| Compound | Space group | System | Functional | Remark | Result |
|---|---|---|---|---|---|
| MoAl4La2Ge3 | P-4m2, #115 | - | ML-r2SCAN | - | colour CIELAB (L*) 78.9 |
| AgAlBa2Sb2 | P-6m2, #187 | - | ML-r2SCAN+rVV10 | probably metallic, and in good metals electrons carry most of the heat | minimum lattice thermal conductivity 0.432 W/(m K) |
| amorphous Zn68Si16W8Ga8 oxide | - | - | ML-r2SCAN+rVV10 | a learned potential made the glass | mean coordination of the cations 4.30 |
| ordered Cd0.5Zn0.5Sb0.5As0.5 | Pca21, #29 | - | ML-r2SCAN | - | cohesive energy 2.15 eV/atom |
| Mo2C on top of Si(100) | - | - | ML-r2SCAN with HSE06 band edges | this method failed a lab check | hole barrier 0.64 eV |
| PmCoMgO4 | Imma, #74 | - | ML-r2SCAN | - | distance to the next conduction band of its spin 0.04 eV |
| MgMnP2O7 | C2 | neutral Mg vacancy, Mg-rich | ML-r2SCAN | - | change of net moment 1.98 μB |
| Ag4RhFeGe2 | P-6m2 | - | ML-r2SCAN | - | estimated band gap with spin-orbit coupling 0.00 eV |